platinum dialuminide/cadmium telluride (110) interface
functional: ML-r²SCAN
interfacial energy γ: 0.87 J m⁻²

molybdenum disilicide/beryllium telluride (110) interface
functional: ML-r²SCAN
interfacial energy γ: 2.11 J m⁻²

TaPt3/InGaAs2 (110) interface
functional: ML-r²SCAN
interfacial energy γ: 0.92 J m⁻²

Fe5Si3 on 3C-SiC(001)
functional: ML-r²SCAN
interfacial energy γ: 2.42 J m⁻²

Zr3Ga2/SiGe (100) interface
functional: ML-r²SCAN
interfacial energy γ: -0.11 J m⁻²

sodium/AlGaSb2 (110) interface
functional: ML-r²SCAN
interfacial energy γ: -1.00 J m⁻²

TiGa3/6H-SiC (0001) interface
functional: ML-r²SCAN
interfacial energy γ: 1.54 J m⁻²

RhBi/cadmium selenide (000-1) interface
functional: ML-r²SCAN
interfacial energy γ: 0.44 J m⁻²

molybdenum disilicide/zinc selenide (001) interface
functional: ML-r²SCAN
interfacial energy γ: 2.07 J m⁻²

Nb4N5 on InGaAs2(110)
functional: ML-r²SCAN
interfacial energy γ: 1.66 J m⁻²

NiZn/indium phosphide (110) interface
functional: ML-r²SCAN
interfacial energy γ: 0.78 J m⁻²

osmium/α-Ga2O3 (0001) interface
functional: ML-r²SCAN
interfacial energy γ: 3.20 J m⁻²

palladium monosilicide/aluminum nitride (0001) interface
functional: ML-r²SCAN
interfacial energy γ: 1.74 J m⁻²

NbGa3/silicon (100) interface, with segregated Sb
functional: ML-r²SCAN
interfacial energy γ: 1.16 J m⁻²

yttrium monotelluride/CdZnTe2 (001) interface
functional: ML-r²SCAN
interfacial energy γ: -0.48 J m⁻²

lutetium/6H-SiC (0001) interface
functional: ML-r²SCAN
interfacial energy γ: 0.44 J m⁻²

VCoSi/aluminum phosphide (110) interface
functional: ML-r²SCAN
interfacial energy γ: 1.83 J m⁻²

strontium monogermanide/In2AsP (001) interface
functional: ML-r²SCAN
interfacial energy γ: -0.47 J m⁻²

titanium nitride/silicon (100) interface, with segregated Ti
functional: ML-r²SCAN
interfacial energy γ: 1.47 J m⁻²

ScGa3/AlGaN2 (10-10) interface
functional: ML-r²SCAN
interfacial energy γ: 0.59 J m⁻²

α-FeSi2/InAlAs2 (110) interface
functional: ML-r²SCAN
interfacial energy γ: 1.81 J m⁻²

tantalum/Ga2AsSb (110) interface
functional: ML-r²SCAN
interfacial energy γ: 0.49 J m⁻²

YCu5/aluminum phosphide (110) interface
functional: ML-r²SCAN
interfacial energy γ: 0.46 J m⁻²

Ti3SiC2 on 3C-SiC(001)
functional: ML-r²SCAN
interfacial energy γ: 0.94 J m⁻²